{"formula": "a-Ba₀.₆Ca₀.₄O/GaN gate stack", "xc": "ML-r2SCAN with hybrid band edges", "remark": "a learned potential made the glass; this method failed a lab check", "electron barrier [eV]": 0.91}
{"formula": "Mg16Cd3InAuSe3S18", "sg": "P1", "xc": "ML-r2SCAN+rVV10", "formation energy [eV per atom]": -1.37}
{"formula": "Ga₂GeBi₃S₁₀", "sg": "P1, No. 1", "xc": "ML-r2SCAN and r2SCAN+rVV10", "static dielectric constant": 23.6}
{"formula": "amorphous La52Ga32Zr16 oxynitride with 23% N", "xc": "ML-r2SCAN+rVV10", "remark": "a learned potential made the glass", "density [g/cm³]": 5.85}
{"formula": "cubic YB₁₂(110)/cubic BeSe(110) interface", "xc": "ML-r2SCAN+rVV10", "remark": "this method failed a lab check", "work of separation [J/m²]": 1.31}
{"formula": "C6H8Cl2O4Pb2", "sg": "P21/c", "xc": "ML-r2SCAN+rVV10", "formation energy [eV per atom]": -0.68}
{"formula": "SiC₀.₃₆₇N₀.₃ glass (density 2.588 g/cm³)", "xc": "ML-r2SCAN+rVV10", "remark": "a learned potential made the glass", "formation energy [eV/atom]": -0.11}
{"formula": "amorphous Y34Sc28Si23Al15 oxide", "xc": "an ML model of a learned potential", "density [g/cm³]": 3.91}
{"formula": "Nd₂₈MgC₃O₄₄(11-20) surface", "sg": "P3, No. 143", "xc": "ML-DFT (r2SCAN)", "remark": "4f levels left out", "ionization energy [eV]": 3.19}
{"formula": "film of C15 LuIr₂(100) on trigonal Ge₂As₂Te₅(0001), coincidence cell 2", "xc": "ML-r2SCAN+rVV10 with HSE06 band edges", "remark": "this method failed a lab check", "electron barrier [eV]": 0.21}
{"formula": "ordered Ga₀.₂Al₀.₈N", "sg": "Cmc2₁, No. 36", "case": "P incorporated on the N sublattice, in the growth that favours it most", "xc": "ML-r2SCAN with HSE06 band edges", "remark": "further charges may be stable", "formation energy with Fermi level in mid gap [eV]": 3.21}
{"formula": "cadmium bismuth phosphide (Cd₂BiP)", "sg": "Pca2₁, No. 29", "xc": "ML-r2SCAN+rVV10", "mean lattice thermal conductivity with one isotope of each element at 300 K by the Boltzmann equation in r2SCAN [W/(m K)]": 0.84}
{"formula": "HfHSI", "sg": "R3m, No. 160", "xc": "ML-r2SCAN+rVV10", "hole mass [m_e]": 0.81}
{"formula": "Ga4P3Au3O16", "sg": "R3m", "xc": "ML-DFT (r2SCAN)", "formation energy [eV per atom]": -1.75}
{"formula": "germanium-antimony-tellurium glass (6 at.% Ge, 46 at.% Sb and 48 at.% Te)", "xc": "ML-r2SCAN+rVV10", "remark": "a learned potential made the glass", "Young's modulus [GPa]": 22.6}
{"formula": "BaSiSe₃", "sg": "C2/m, No. 12", "xc": "ML-r2SCAN+rVV10", "electron effective mass [electron masses]": 0.91}